Estimated by a model fitted to DFT

With ML-r²SCAN+rVV10, we obtain for hexagonal NbN(101̄1)/Sb(0001) a work of separation of 1.82 J/m².